Estimated by a model fitted to DFT

formula; space group; case; theory; remark; result
4H-silicon carbide; P63mc, No. 186; Al on the C site paired with Ge on the Si site; ML-estimated HSE06; shallow levels aren't counted; (0/-) CTL above the VBM 1.48 eV
hexagonal lanthana; P-3m1, No. 164; Re on the La site paired with Ta on the La site; estimated HSE06; shallow levels aren't counted; (2+/+) CTL above the VBM 4.14 eV
zinc blende SiGe; F-43m, No. 216; Sb on the Si site paired with Zn on the Si site, an ordered alloy; ML-HSE06; -; binding energy Eb (Fermi level at the valence band maximum, energy released on pairing) 0.25 eV
tungsten diselenide (WSe2); P63/mmc, No. 194; Nb interstitial migration, bulk 2H, singly positive; surrogate r2SCAN; -; migration barrier 1.59 eV
aluminum oxide (Al2O3); C2/m, No. 12; Cr interstitial migration, θ-phase, doubly positive; estimated r2SCAN; -; migration barrier 0.93 eV
monoclinic HfO2; P21/c; interstitial Fe next to interstitial O; ML-HSE06; -; binding energy Eb ((Fe_i–O_i)•••• formed from Fe_i••• + O_i•, energy released on pairing) 0.07 eV
cadmium telluride (CdTe); -; diffusion of Te-site O via Te vacancies, doubly positive; ML-HSE06; -; migration barrier 1.18 eV
In2O3; Ia-3; P migration by the interstitial mechanism, bixbyite, charge +1; ML-r2SCAN; -; migration barrier 1.5 eV
HZO (HfZrO4); Pc, No. 7; Ag interstitial migration, ordered ferroelectric, net charge 0; surrogate r2SCAN; -; migration barrier 1.21 eV
hexagonal boron nitride; -; Ge on the B site paired with S on the N site; ML-estimated HSE06; -; binding energy Eb ((Ge_B–S_N)× formed from Ge_B′ + S_N•, energy released on pairing) 2.25 eV
beta-gallium(III) oxide; -; Mg on the Ga site paired with Mo on the Ga site; ML-HSE06; -; binding energy Eb (Fermi level at the host's own trapped hole's level, energy released on pairing) 0.55 eV
hafnium orthosilicate (HfSiO4); I41/amd, No. 141; N on the O site paired with Sn on the Hf site; surrogate HSE06; -; binding energy Eb (neutral defects, energy released on pairing) 0.31 eV